Surrogate-model predictions

HfZrO4 (space group Pc), P migration by the interstitial mechanism, ordered ferroelectric, charge +3
functional: estimated r2SCAN
migration barrier: 1.39 eV